Estimates, from a fitted model

Columns: ML-estimated hardness [GPa]; ML-estimated Debye θ [kelvins]; ML-estimated atomic volume [Å³]
CuKS (No. 36) = 1.1 261 23.5
V2.41Ge1.59 = 7.2 483 14.14
O₇Re₀.₀₁Tc₁.₉₉ = 2.4 231 14.76
Ta0.04V0.96N (Fm-3m) = 14 714 9.00
NdPdSn₃ = 2.7 209 23.9
Ag₃As₃Mg₃S₁₁W = 1.8 237 21.2
BrF = 0.75 144 21.9
Al₁₀GdLi₄ = 4.2 456 17.60
Al₄Ca = 2.8 361 21.1
Cl₆Cs₄Zn = 0.57 141 34.9
Ta₄.₃Nb₀.₇Si₃ = 15 406 15.67
BiAs = 0.53 173 28.1
CRu₃ = 9 452 11.66
ScSnYb (No. 189) = 3.2 245 25.7
Hf0.06Ta0.94C0.94 = 19 585 11.15
CuNa₂NbO₄ = 3.8 380 13.64
Ge₅Yb (No. 74) = 3.5 278 20.3
B₃Li₂Lu₃ (No. 63) = 6.0 300 16.88
Ru2NiSi0.5Ge0.5 (F-43m) = 7.7 354 12.73
La₀.₈₁Eu₀.₁₉Fe₆ = 5.2 321 15.02
AlCu₂Ga₂STe₄ = 3.0 241 25.2
Cu₂O₄Pd = 6.2 352 10.91
C₂GeNi₃ = 4.5 449 10.15
RuZr₃ = 5.1 263 20.4
Nb0.8Rh0.2 = 4.0 331 17.02
Ta₀.₃Nb₀.₇C = 16 705 10.99
Ir0.93Pt0.03Cu0.01Te1.98S0.024Se0.016Sb0.01 = 2.4 197 23.9
Fe₄Hf₄Si₇ = 12 444 14.09
Bi₅Fe₆Li (No. 166) = 2.4 199 19.08
V₄.₉₈₂Si₂.₄₁₆Co₀.₅₉₂Cr₀.₀₁ = 11 569 13.09
Ta0.23Fe0.77C = 16 581 9.11
F₆Na₂Sn = 1.3 306 14.23